Surrogate-model predictions

surrogate HSE06 predicts that a complex of a single N interstitial and a single Y atom replacing Ga at nearest-neighbour separation in hexagonal GaN has an energy lowering upon pairing, Y_Ga(0) + N_i(+1) → Y_Ga–N_i(+1) of 0.03 eV.